Neural-network predictions:

Task: estimate the ML-r2SCAN+U result for CrNaO$_6$Se$_2$ (P3, trigonal) (remark: without LO-TO splitting).
Answer: highest-frequency Γ mode without LO–TO splitting 857 1/cm

Q: What does ML-r2SCAN meta-GGA give for a Zr$_5$Ge$_3$/zinc telluride (001) Schottky contact?
A: The areal energy density of the interface is 0.40 J m⁻².

Task: estimate the ML-r2SCAN+rVV10 result for single-layer h-BN/rhenium(10$\bar{1}$0).
Answer: unrelaxed work of separation W$_{sep}$ 0.72 J m⁻²

Task: estimate the ML-r2SCAN meta-GGA result for InIr$_4$La$_8$ (C2/m, monoclinic).
Answer: enthalpy of formation -0.69 eV per atom

Q: What does ML-r2SCAN+rVV10 give for AlPdSr (210) (Pnma, orthorhombic)?
A: The electron work function is 3.04 eV.

Task: estimate the ML-r2SCAN meta-GGA result for CrMg$_{14}$Zn (P$\bar{6}$m2, hexagonal).
Answer: Drude plasma frequency 4.81 eV

Task: estimate the ML-r2SCAN meta-GGA result for a dilute Si impurity in lanthanum metal (La) (Im$\bar{3}$m, cubic).
Answer: solution energy relative to the elemental solute -0.94 eV

Task: estimate the ML-r2SCAN with HSE06 band edges result for a native Li interstitial (Li$_{i}$) in Li$_2$N$_2$Si (I$\bar{4}$2d, tetragonal) (remark: further charges may be stable).
Answer: (1+/0) donor level above the valence band 4.66 eV

Q: What does ML-r2SCAN+rVV10 give for KZn2Br5 (P21/m)?
A: The effective mass of holes is 2.43 m₀.

Q: What does ML-r2SCAN+U give for FeLiNiO$_6$W (I2$_1$2$_1$2$_1$, orthorhombic)?
A: The enthalpy of formation is -1.92 eV per atom.

Q: What does ML-HSE06 with spin-orbit coupling where it matters, averaged at 300 K, over all directions give for HfMg$_4$N$_4$ (P31m, trigonal)?
A: The HSE06 mean hole effective mass m$_h$* is 1.67 m₀.

Q: What does ML-r2SCAN+rVV10 give for a-Zr$_{0.73}$Sr$_{0.27}$O$_x$ (remark: a learned potential made the glass)?
A: The Young's modulus (Y) is 106 GPa.

Task: estimate the ML-r2SCAN+rVV10 result for a-In$_{0.53}$Hf$_{0.24}$Ge$_{0.23}$O$_x$ (remark: a learned potential made the glass).
Answer: Young's modulus (Y) 107 GPa

Task: estimate the ML-r2SCAN meta-GGA result for a niobium disilicide/β-Ga$_2$O$_3$($\bar{2}$01) Schottky contact.
Answer: areal energy density of the interface 0.22 J m⁻²

Q: What does ML-r2SCAN+rVV10 give for a-Sn$_{0.49}$Al$_{0.26}$Zn$_{0.25}$O$_x$ (remark: a learned potential made the glass)?
A: The Young's modulus (Y) is 130 GPa.

Q: What does ML-HSE06 hybrid DFT give for Ca$_2$SeTe (Pmc2$_1$, orthorhombic)?
A: The estimated band gap is 2.75 eV.